Estimated by a model fitted to DFT

Compound & Functional & Remark & Work of separation [J/m²] \\
\hline
hexagonal Pm(0001) on 4H SiC(0001)A & ML-predicted r2SCAN+rVV10 & this method failed a lab check: work of separation & 4.33 \\
C15 YNi$_{2}$(100) on tetragonal ZrO$_{2}$(001) & ML-predicted r2SCAN+rVV10 & this method failed a lab check: work of separation & 2.43 \\